Estimates from a network trained on simulations for known or invented materials:

Ti4InAlN2 (space group P-6m2) | ML-r2SCAN meta-GGA | cohesive energy: 5.5 eV/atom
MgSr3Se4 (space group P-4m2) | ML-r2SCAN meta-GGA | cohesive energy: 4.2 eV/atom
Ba13Si66 (space group P4/mmm) | ML-r2SCAN+rVV10 | cohesive energy: 4.6 eV/atom
CaRh3Be2 (space group P6/mmm) | ML-r2SCAN meta-GGA | cohesive energy: 4.8 eV/atom